This document contains no calculations or measurements, only machine-learned estimates of what each named method would give. Some random noise has been added.

Result for monoclinic ZrO2 with Bi at a site normally held by O sitting right next to the P-on-Zr substitution, ML-predicted HSE06 level, binding energy (neutral pair relative to its separate neutral parts, positive if bound): 4.4 eV.
In this work, the pair dissociation energy (energy needed to split the neutral pair into isolated neutral defects) for hafnon, HfSiO4 with an interstitial Ta atom sitting right next to Pt on the Si sublattice at the ML-predicted HSE06 level is 9.94 eV.
As for the 1NN complex of one Ta atom in an interstitial position with the S vacancy in zinc-blende ZnS (remark: all defects neutral), the pair binding energy with ML-predicted HSE06 comes out at 3.3 eV.
ML-predicted HSE06 puts the neutral complex binding energy for a single Ti interstitial and Mn at an interstitial site on neighbouring sites in Al2O3 (R-3c) at 0.0 eV.
Method: ML-predicted HSE06; property: pair binding strength (energy by which the neutral pair lies below its separate neutral constituents); structure: an extra Zn atom between lattice sites and a single Nb interstitial on neighbouring sites in zinc-blende GaAs; value: about 0.5 eV.
Our ML-predicted HSE06 estimate of the neutral binding energy (referenced to the two isolated neutral defects, positive if pairing is favoured) for the 1NN complex of the N-on-As substitution with Sn at a site normally held by Ga in GaAs is 0.6 eV.
[ML-predicted HSE06] The pair dissociation energy (energy needed to split the neutral pair into isolated neutral defects) for the Bi_O substitutional defect next to substitutional S on the O site in bixbyite Y2O3 is about 0.27 eV.
Q: What is the ML-predicted HSE06 binding energy (energy released when two neutral defects form a neutral pair) for the Sb-on-Zr substitution adjacent to vanadium at an interstitial site in monoclinic ZrO2? A: about 1.0 eV.
Entry for substitutional As on the O site and one Ti atom in an interstitial position on neighbouring sites in TiO2 (P42/mnm): ML-predicted HSE06 binding energy (drop in energy from two distant neutral defects to one neutral pair) = 0.8 eV.
